Machine-learning estimates, not calculations

When a vacancy of Ga next to interstitial N in wurtzite GaN [P63mc] is calculated with surrogate HSE (remark: shallow levels aren't counted), the transition level above valence band (+1/0) is 1.08 eV.